Crystal & Method & Remark & Work of separation [J/m²] \\
\hline
Tl(0001) bonded to LaScO₃(001) & ML-r2SCAN+rVV10 & this method failed a lab check & 0.58 \\
Ag(001) on S-ended Ti2SC(0001) (211 MAX structure) & ML-r2SCAN+rVV10 & this method failed a lab check & 1.55 \\
Ag(001) bonded to ZrSi(111) & ML-r2SCAN+rVV10 & this method failed a lab check & 2.11 \\
Bi(0001) bonded to InTaO₄(−111) & ML-r2SCAN+rVV10 & this method failed a lab check & 0.40 \\
Mo(110) bonded to WB(112) & ML-r2SCAN+rVV10 & this method failed a lab check & 5.06 \\
Pd(111) bonded to diamond-structured C(001) & ML-r2SCAN+rVV10 & this method failed a lab check & 3.64 \\
Ag(001) bonded to Si-terminated La₂SiO₅(010) & ML-r2SCAN+rVV10 & this method failed a lab check & 0.67 \\
Fe(110) bonded to TiAl-terminated Ti₃AlN(111) & ML-r2SCAN+rVV10 & this method failed a lab check & 4.90 \\
K(110) bonded to LaPO₄(001) & ML-r2SCAN+rVV10 & this method failed a lab check & 0.46 \\
Cr(110) bonded to LiF(110) & ML-r2SCAN+rVV10 & this method failed a lab check & 0.75 \\
CuPd(110) on SiC(11−20) (4H structure) & ML-r2SCAN+rVV10 & this method failed a lab check & 2.99 \\
Ru(0001) on N-ended Ta2N(−12−11) (ε-Fe2N structure) & ML-r2SCAN+rVV10 & this method failed a lab check & 4.18 \\
Cu₃Au(111) bonded to Mo-terminated MoC(0001) & ML-r2SCAN+rVV10 & this method failed a lab check & 3.79 \\
Fe(110) bonded to S-terminated Ti₂SC(0001) & ML-r2SCAN+rVV10 & this method failed a lab check & 2.89 \\
Sr(001) on ReB2(10−10) (rhenium diboride structure) & ML-r2SCAN+rVV10 & this method failed a lab check & 2.41 \\
Ni(001) bonded to 4H-structured SiC(10−10) & ML-r2SCAN+rVV10 & this method failed a lab check & 3.75 \\
Tl(0001) bonded to SrF₂(111) & ML-r2SCAN+rVV10 & this method failed a lab check & 0.31 \\
W(110) bonded to diamond-structured C(001) & ML-r2SCAN+rVV10 & this method failed a lab check & 4.58 \\
Sb(0001) bonded to ZnF₂(100) & ML-r2SCAN+rVV10 & this method failed a lab check & 0.22 \\
AgMg(110) bonded to Ti-terminated Ti₅Si₃(0001) & ML-r2SCAN+rVV10 & this method failed a lab check & 2.19 \\
La(001) bonded to W₂B(101) & ML-r2SCAN+rVV10 & this method failed a lab check & 3.33 \\
Sr(111) bonded to La-terminated La₂SiO₅(010) & ML-r2SCAN+rVV10 & this method failed a lab check & 0.89 \\
Ca(001) bonded to ZrN(001) & ML-r2SCAN+rVV10 & this method failed a lab check & 1.18 \\
Ir(111) bonded to TiSi-terminated Ti₅Si₃(10−11) & ML-r2SCAN+rVV10 & this method failed a lab check & 4.95 \\